Predictions of a model fitted to DFT (not calculations).

Formula; Symmetry; Case; Theory; Remark; Result
Si1 V1 Zn1; P63/mmc; -; ML-r²SCAN; -; shear modulus 80 GPa
amorphous Zn0.5Sn0.28In0.22Ox; -; -; ML-r²SCAN+rVV10; a learned potential made the glass; Young's modulus 109 GPa
Ga1 Hf1 Mn2; Fm-3m; -; ML-r²SCAN, quasi-harmonic to first order; -; mean linear thermal expansion at 300 K by r2SCAN 15.0 10⁻⁶/K
Ag1 S8 Si4; C2/m; -; ML-r²SCAN; -; estimated band gap 0.28 eV
CdTe/Cd0.6875Mg0.3125Te on Zn0.125Cd0.875Te(001); -; -; ML-HSE06 with spin–orbit coupling; this method failed a lab check; electron barrier from the first layer into the second 0.28 eV
Pd(100) contact on Cu2SnS3(010); -; -; ML-r²SCAN+rVV10 with HSE06 band edges; this method failed a lab check; electron barrier -0.09 eV
Bi2 O2 Te1; I4/mmm; Bi vacancy migration, ion charge: 3, path: the easiest; ML-r²SCAN on a learned potential's paths; -; migration barrier 2.31 eV
amorphous In0.28Ga0.26Sn0.24Zn0.22O1.51; -; -; ML-r²SCAN; a learned potential made the glass; static dielectric constant 14.3
K2Ag2Te3Se3; P-1; -; ML-HSE06; -; electronic permittivity 9.2
NbCr2 on H-terminated diamond(001); -; -; ML-r²SCAN; -; interface energy 3.11 J/m²
bilayer CrSbSe4; -; -; ML-r²SCAN+rVV10; this method failed a lab check; work of separation 0.304 J/m²
Au1 B3 Fe2 Pd4 Rh2; I4/mmm; -; ML-r²SCAN; -; plasma frequency 3.84 eV
ordered MnGa1.5Al0.5O4; R-3m; -; ML-r²SCAN; -; static dielectric constant 10.5
amorphous Hf70La23Y7 oxynitride with 11% N; -; -; ML-r²SCAN with HSE06's shift; "a learned potential made the glass; this method failed a lab check"; estimated Tauc gap 4.21 eV
Ca3 Sc1 Se4; P4/mmm; -; ML-r²SCAN; -; shear modulus 41.5 GPa
C13H15NO6; P-1; -; ML-HSE06; -; estimated band gap 3.54 eV